Q: What does ML-r²SCAN+rVV10 with HSE06 band edges give for the thallium bismuth sulfide (01-12)/potassium telluride (111) interface?
A: The valence-band edge of TlBiS2 above that of K2Te is 0.4 eV.

Task: estimate the ML-r²SCAN+rVV10 with HSE06 band edges result for the sodium iodide (110)/hafnium silicate (100) interface.
Answer: valence-band edge of NaI above that of HfSiO4 2.4 eV

Q: What does ML-r²SCAN+rVV10 with HSE06 band edges give for the BaMg2P2(0001)/ScPdSb(110) interface?
A: The valence-band edge of BaMg2P2 above that of ScPdSb is -1.5 eV.

Task: estimate the ML-r²SCAN+rVV10 with HSE06 band edges result for the rhombohedral alumina(01-12)/tetraindium tritelluride (010) interface.
Answer: valence-band edge of Al2O3 above that of In4Te3 -3.9 eV